ML-r²SCAN gives GaY6S5 [#12] an incompressibility of 88 GPa.

ML-r²SCAN gives NaY2PuGeTe4 [P4mm] an incompressibility of 41.7 GPa.